Q: What does ML-r²SCAN+rVV10 give for a-Al₂O₃-BaO-B₂O₃-SiO₂ (33.8 mol% BaO, 13.1 mol% B₂O₃ and 12.3 mol% SiO₂, balance Al₂O₃) (remark: a learned potential made the glass)?
A: The formation energy is -3.14 eV/atom.

Q: What does ML-r²SCAN+rVV10 give for a-B₆₈Cr₃₂ (mass density 2.397 g cm⁻³) (remark: a learned potential made the glass)?
A: The formation energy is 0.12 eV/atom.

Task: estimate the ML-r²SCAN+rVV10 result for a-Si₀.₅₆Al₀.₁₈Ca₀.₁₅B₀.₁₁OxNy (N/(N+O) = 0.1) (remark: a learned potential made the glass).
Answer: formation energy -2.82 eV/atom

Task: estimate the ML-r²SCAN+rVV10 result for amorphous Ni oxynitride with 29% N (remark: a learned potential made the glass).
Answer: formation energy -0.64 eV/atom

Task: estimate the ML-r²SCAN+rVV10 result for amorphous Hf10Sb8Te52Se30 (remark: a learned potential made the glass).
Answer: formation energy -0.21 eV/atom

Task: estimate the ML-r²SCAN+rVV10 result for a-Ga₂O₃-ZnO-ZrO₂ (23.4 mol% ZnO and 20.3 mol% ZrO₂, balance Ga₂O₃) (remark: a learned potential made the glass).
Answer: formation energy -2.19 eV/atom

Q: What does ML-r²SCAN+rVV10 give for amorphous Hf47Al29Si14Sc10 oxide (remark: a learned potential made the glass)?
A: The formation energy is -3.49 eV/atom.

Q: What does ML-r²SCAN+rVV10 give for amorphous Te54Al28Ti18 oxide (remark: a learned potential made the glass)?
A: The formation energy is -2.00 eV/atom.

Task: estimate the ML-r²SCAN+rVV10 result for Si₃₈W₆₂ metallic glass (mass density 2.484 g cm⁻³) (remark: a learned potential made the glass).
Answer: formation energy 0.32 eV/atom

Q: What does ML-r²SCAN+rVV10 give for a-In₂O₃-SnO₂-Ga₂O₃-ZnO (25.6 mol% SnO₂, 14.4 mol% ZnO and 12 mol% Ga₂O₃, balance In₂O₃) (remark: a learned potential made the glass)?
A: The formation energy is -1.79 eV/atom.

Q: What does ML-r²SCAN+rVV10 give for a-Ge₂₄S₄₀Se₂₈Sn₈ (remark: a learned potential made the glass)?
A: The formation energy is -0.25 eV/atom.

Q: What does ML-r²SCAN+rVV10 give for amorphous As27Ga21Se52 (remark: a learned potential made the glass)?
A: The formation energy is -0.30 eV/atom.